Surrogate-model predictions for real and hypothetical materials

When the LaZn/diamond (110) contact is calculated with ML-r2SCAN with HSE06 band edges (remark: this method failed a lab check), the n-type Schottky barrier height is 4.3 eV.

When the VB$_{2}$/InP (110) contact is calculated with ML-r2SCAN with HSE06 band edges (remark: this method failed a lab check), the n-type Schottky barrier height is 0.2 eV.